Approximate values: calculated results with some random noise added.

The short answer is that the approximate HSE06 with spin–orbit coupling band offset CBM(second layer) − CBM(first layer) for Al0.875Ga0.125Sb/Al0.625Ga0.375Sb on Al0.625Ga0.375Sb(001) is -0.10 eV.
For In0.875Al0.125As/In0.5625Al0.375Ga0.0625As0.75P0.25 on InP(001), the band offset CBM(second layer) − CBM(first layer) expected from approximate HSE06 with spin–orbit coupling is 0.29 eV.
Entry for Ge/Zn0.0625Mg0.9375S0.8125Se0.1875 on GaAs(110) (remark: this method failed a lab check: barrier for electrons): approximate HSE06 with spin–orbit coupling band offset CBM(second layer) − CBM(first layer) = about 0.5 eV.
If you need the band offset CBM(second layer) − CBM(first layer) for the In0.875Ga0.125As0.625P0.375/In0.875Ga0.125As0.4375P0.5625 heterojunction on InP(001), approximate HSE06 with spin–orbit coupling gives 0.06 eV.
With exchange and correlation described by approximate dielectric-dependent hybrid with spin–orbit coupling, the band offset CBM(second layer) − CBM(first layer) for BaTiO3/BiScO3 on BaTiO3(001) (remark: this method failed a lab check: barrier for electrons) is about 1.0 eV.
With exchange and correlation described by approximate HSE06 with spin–orbit coupling, the band offset CBM(second layer) − CBM(first layer) for In0.9375Ga0.0625As0.5625Sb0.4375/GaSb on In0.3125Ga0.6875Sb(001) is 0.40 eV.
Entry for the Mg0.75Hg0.25Te/MgTe heterojunction on CdTe(001): approximate HSE06 with spin–orbit coupling band offset CBM(second layer) − CBM(first layer) = 0.9 eV.
Approximate HSE06 with spin–orbit coupling | the Ga0.3125Al0.6875Sb/In0.125Ga0.875As0.4375Sb0.5625 heterojunction on InAs(001) | band offset CBM(second layer) − CBM(first layer) | about -0.90 eV
